Estimates, from a fitted model

For each compound: ML-estimated highest optical mode frequency [cm⁻¹]; ML-estimated Young's modulus [GPa]; ML-estimated thermal conductivity [W/(m K)]; ML-estimated thermal expansion coefficient [10⁻⁶/K]; ML-estimated Debye θ [K]
HfSiTe₄: 371 45 1.08 12.4 176
Sn₃O(SeO₃)₃ [C2/m]: 815 55 3.16 17.4 260
Y₂AsBrO₄: 744 90 2.30 12.8 322
ClH4BrO4: 3065 16 1.00 40.3 208
GaAs₀.₆₆Sb₀.₃₄: 260 100 12.5 6.4 311
TiGeO₄: 859 260 4.97 6.9 675
Sb₂WO₈: 989 230 6.3 5.0 469
Ca₃FeO₃Sb: 579 100 2.44 16.3 356
Sc₂MnMgO₆: 688 230 3.99 9.3 634
Nb₀.₉₅Ta₀.₀₅B₁.₉₉: 809 537 86 7.3 826
NaRb2InF6: 503 57 2.07 26.8 306
F₂: 1108 9 2.33 44.1 157
FeP5O14 [C2]: 1347 78 3.47 10.9 471
Cs4Y2SiSe7: 397 28 0.58 23.9 151
K2LiGa0.99Cr0.01F6: 558 72 3.08 26.2 418
V₂Pd₂O₉: 860 90 8.3 9.3 384
GdCuBi: 176 100 2.24 14.2 224
F4NaSeV: 662 33 1.27 24.0 259
Rb₄Cd₂TeI₁₂: 170 16 0.303 34.9 110
Te₀.₈Cr₀.₂NiO₄ [Cmcm]: 856 180 5.3 9.2 488
Tb₂Si₃O₉: 1086 140 2.87 6.3 479
SmP₃S₉: 610 30 1.26 15.7 225
Ca₃MoO₆: 782 160 2.91 12.2 505
ZrNF: 678 220 6.5 8.8 513
MoRhSn₄ [Pmn2₁]: 238 150 8.1 13.1 270
YNi₂Mo₂: 287 150 19.1 9.5 301
K₂ZnGeMo₃O₁₃: 1000 51 1.58 18.1 299
Ta₂Nb₆Fe₇O₂₇: 849 170 1.92 6.5 462
Si₃Pb: 479 90 11.2 4.2 297
Sr2Fe0.16Ni0.84TeO6: 755 140 2.89 10.9 397
Hf₀.₅₄Zr₀.₄₆SiO₄ [I4₁/amd]: 1030 280 10.4 3.4 645
Mg₃N: 434 80 40.2 16.7 502